ML-r2SCAN+rVV10 predicts that Li2Pt2In [No. 15] has a K0 of 98 GPa.
ML-r2SCAN meta-GGA predicts that Sr6Bi3Sb [No. 146] has a K0 of 25.8 GPa.
ML-DFT (PBEsol) gives Zr6Ga2N [No. 14] a K0 of 120 GPa.
ML-r2SCAN meta-GGA predicts that SiTl2Sn3 [Cm] has a K0 of 36.7 GPa.
ML-r2SCAN meta-GGA predicts that ZnCr48Ni7 [No. 216] has a K0 of 116 GPa.
ML-r2SCAN meta-GGA gives Fe3CuSn2Ge2 [No. 8] a K0 of 93 GPa.
ML-r2SCAN meta-GGA gives Y10V5Co9Ru6 [No. 6] a K0 of 112 GPa.
ML-r2SCAN meta-GGA gives Ba3Mg2Ga9Au [No. 99] a K0 of 49.2 GPa.
ML-r2SCAN+rVV10 gives Ca2Zn7HgTe10 [No. 5] a K0 of 42.2 GPa.
ML-r2SCAN meta-GGA predicts that Ba2NaYCu3Au2O6 [R-3m] has a K0 of 84 GPa.
ML-r2SCAN meta-GGA gives Sr2Al3Si [No. 44] a K0 of 49.6 GPa.
ML-DFT (PBEsol) predicts that NpO(SO4) [No. 15] has a K0 of 69 GPa.
ML-DFT (PBEsol) predicts that Sr3TaN4 [C2/m] has a K0 of 70 GPa.
ML-r2SCAN+rVV10 predicts that BaBrF [No. 129] has a K0 of 41.8 GPa.
ML-r2SCAN+rVV10 predicts that Sn3NSe2 [No. 49] has a K0 of 37.7 GPa.
ML-r2SCAN+rVV10 gives V4Re2Sn4O25 [No. 34] a K0 of 39.8 GPa.